Machine-learning estimates, not calculations

At the ML-HSE06 level, migration of the Mo<sub>Zn</sub>–V<sub>Zn</sub> pair in zinc-blende ZnS (q = +2) shows a migration barrier of 1.89 eV.

According to ML-estimated HSE06, As on Si's site next to Be on Si's site in α-quartz SiO2 [P3221] (remark: shallow levels aren't counted) has a trap level E<sub>t</sub> − E<sub>v</sub> (+/0) of 1.06 eV.

At the estimated HSE06 level, an iodine–chlorine defect pair (I<sub>O</sub>–Cl<sub>i</sub>) in A-La<sub>2</sub>O<sub>3</sub> shows a pairing energy (I<sub>O</sub><sup>•</sup> + Cl<sub>i</sub><sup>•</sup> ⇌ (I<sub>O</sub>–Cl<sub>i</sub>)<sup>••</sup>, positive if bound) of 0.36 eV.

According to ML-estimated HSE06, a beryllium–vacancy defect pair (Be<sub>In</sub>–V<sub>Ga</sub>) in ZnGaInO<sub>4</sub> [P2/m, #10] (ordered alloy) has a pairing energy (Fermi level in the middle of the gap, positive if bound) of 0.38 eV.

At the ML-estimated HSE06 level, a chlorine–iron defect pair (Cl<sub>O</sub>–Fe<sub>Zn</sub>) in wurtzite ZnO (remark: shallow levels aren't counted) shows a trap level E<sub>t</sub> − E<sub>v</sub> (2+/+) of 1.01 eV.

According to estimated HSE06, Be on Si's site next to interstitial Co in zinc-blende SiGe [F-43m] (an ordered alloy) has a pairing energy (neutral defects, positive if bound) of 1.98 eV.

According to ML-HSE06, F on O's site next to S on O's site in alpha-Al2O3 [R-3c] (remark: shallow levels aren't counted) has a trap depth E<sub>c</sub> − E<sub>t</sub> (5+/3+) of 7.9 eV.

According to ML-HSE06, a titanium–chromium defect pair (Ti<sub>Ga</sub>–Cr<sub>i</sub>) in monoclinic Ga<sub>2</sub>O<sub>3</sub> (remark: shallow levels aren't counted) has a trap level E<sub>t</sub> − E<sub>v</sub> (3+/2+) of 2.42 eV.

At the ML-r2SCAN level, migration of the N<sub>As</sub>–V<sub>As</sub> pair in zinc-blende AlAs (q = +1) shows a migration barrier of 2.63 eV.

At the ML-predicted HSE06 level, a carbon–hydrogen defect pair (C<sub>i</sub>–H<sub>i</sub>) in monoclinic HfO<sub>2</sub> shows a pairing energy (C<sub>i</sub><sup>••••</sup> + H<sub>i</sub><sup>•</sup> ⇌ (C<sub>i</sub>–H<sub>i</sub>)<sup>•••••</sup>, positive if bound) of -0.8 eV.

At the ML-predicted HSE06 level, a cadmium–lanthanum defect pair (Cd<sub>Si</sub>–La<sub>Si</sub>) in beta-Si<sub>3</sub>N<sub>4</sub> shows a pairing energy (Cd<sub>Si</sub>′′ + La<sub>Si</sub>′ ⇌ (Cd<sub>Si</sub>–La<sub>Si</sub>)′′′, positive if bound) of -0.95 eV.

At the estimated HSE06 level, a beryllium–potassium defect pair (Be<sub>Al</sub>–K<sub>Al</sub>) in w-AlN (remark: shallow levels aren't counted) shows a trap level E<sub>t</sub> − E<sub>v</sub> (+/0) of 0.79 eV.

According to estimated HSE06, a gallium–chlorine defect pair (Ga<sub>N</sub>–Cl<sub>i</sub>) in h-BN [P6<sub>3</sub>/mmc, #194] (remark: shallow levels aren't counted) has a trap level E<sub>t</sub> − E<sub>v</sub> (+/0) of 2.66 eV.

At the ML-estimated HSE06 level, C on Ce's site next to C on Ce's site in ceria (CeO2) [Fm-3m] (remark: shallow levels aren't counted) shows a trap level E<sub>t</sub> − E<sub>v</sub> (0/2-) of 2.78 eV.

According to ML-HSE06, titanium hopping between interstitial positions in zinc-blende InP (q = 0) has a migration barrier of 1.15 eV.

According to ML-predicted HSE06, Na on Be's site next to interstitial Fe in wurtzite BeO [P63mc] has a pairing energy (neutral defects, positive if bound) of 5.71 eV.

According to ML-r2SCAN, tin hopping between interstitial positions in zinc-blende ZnSe (q = +2) has a migration barrier of 1.1 eV.

According to surrogate r2SCAN, hafnium hopping between interstitial positions in anatase TiO<sub>2</sub> (q = +2) has a migration barrier of 1.59 eV.

At the ML-predicted HSE06 level, an indium–sodium defect pair (In<sub>Cu</sub>–Na<sub>Cu</sub>) in cuprite (Cu<sub>2</sub>O) shows a pairing energy (In<sub>Cu</sub><sup>×</sup> + Na<sub>Cu</sub><sup>×</sup> ⇌ (In<sub>Cu</sub>–Na<sub>Cu</sub>)<sup>×</sup>, positive if bound) of 0.06 eV.

According to ML-predicted HSE06, a gallium–lithium defect pair (Ga<sub>Zr</sub>–Li<sub>Hf</sub>) in ZrHfO<sub>4</sub> [Pc, #7] (ordered alloy) has a pairing energy (neutral defects, positive if bound) of 1.13 eV.

According to surrogate HSE06, F on S's site next to Mo on W's site in 2H-WS2 [P63/mmc] has a pairing energy (F<sub>S</sub><sup>•</sup> + Mo<sub>W</sub><sup>×</sup> ⇌ (F<sub>S</sub>–Mo<sub>W</sub>)<sup>•</sup>, positive if bound) of -0.03 eV.

According to surrogate HSE06, a manganese–vacancy defect pair (Mn<sub>Zr</sub>–V<sub>Zr</sub>) in monoclinic ZrO<sub>2</sub> [P2<sub>1</sub>/c, #14] (remark: shallow levels aren't counted) has a trap level E<sub>t</sub> − E<sub>v</sub> (+/0) of 1 eV.

According to ML-estimated HSE06, an indium–phosphorus defect pair (In<sub>Si</sub>–P<sub>Si</sub>) in zircon-type ZrSiO<sub>4</sub> (remark: shallow levels aren't counted) has a trap level E<sub>t</sub> − E<sub>v</sub> (0/2-) of 5.79 eV.

At the surrogate HSE06 level, a zinc–zinc defect pair (Zn<sub>Ge</sub>–Zn<sub>Ge</sub>) in α-Ge (remark: shallow levels aren't counted) shows a trap level E<sub>t</sub> − E<sub>v</sub> (-/2-) of 0.15 eV.

According to estimated HSE06, Ga on Mo's site next to interstitial K in 2H-MoS2 [P63/mmc] has a pairing energy (Ga<sub>Mo</sub>′′′ + K<sub>i</sub><sup>•</sup> ⇌ (Ga<sub>Mo</sub>–K<sub>i</sub>)′′, positive if bound) of 1.36 eV.

According to ML-estimated HSE06, a calcium–lithium defect pair (Ca<sub>In</sub>–Li<sub>In</sub>) in c-In<sub>2</sub>O<sub>3</sub> has a pairing energy (Ca<sub>In</sub>′ + Li<sub>In</sub>′ ⇌ (Ca<sub>In</sub>–Li<sub>In</sub>)′′, positive if bound) of 0.06 eV.

At the ML-predicted HSE06 level, W migration by the interstitial mechanism in Y3Al5O12 [Ia-3d] (garnet, charge +6) shows a migration barrier of 1.94 eV.

According to surrogate HSE06, interstitial N next to interstitial Si in diamond cubic Si [Fd-3m] (remark: shallow levels aren't counted) has a trap level E<sub>t</sub> − E<sub>v</sub> (+/-) of 1.09 eV.

At the estimated r2SCAN level, Al migration by the interstitial mechanism in SrTiO3 [I4/mcm] (tetragonal, charge +1) shows a migration barrier of 1.24 eV.

According to ML-predicted HSE06, an arsenic–potassium defect pair (As<sub>Ga</sub>–K<sub>Ga</sub>) in zinc-blende GaAs [F-43m, #216] has a pairing energy (As<sub>Ga</sub><sup>••</sup> + K<sub>Ga</sub>′ ⇌ (As<sub>Ga</sub>–K<sub>Ga</sub>)<sup>•</sup>, positive if bound) of 1.06 eV.

According to ML-estimated HSE06, a titanium–manganese defect pair (Ti<sub>Si</sub>–Mn<sub>i</sub>) in sinoite (Si<sub>2</sub>N<sub>2</sub>O) has a pairing energy (neutral defects, positive if bound) of 1.31 eV.

At the estimated HSE06 level, a boron–vacancy defect pair (B<sub>Sn</sub>–V<sub>Sn</sub>) in rutile SnO<sub>2</sub> [P4<sub>2</sub>/mnm, #136] (remark: shallow levels aren't counted) shows a trap level E<sub>t</sub> − E<sub>v</sub> (-/2-) of 2.21 eV.